Machine-learning estimates, not calculations

diamond-cubic Ge (space group Fd-3m), As_Ge substitutional defect directly beside Te substituting for Ge by estimated HSE06 → binding energy (positive if they attract) (As_Ge(+1) + Te_Ge(+2) + 2 e⁻ → As_Ge–Te_Ge(+1)) 0.29 eV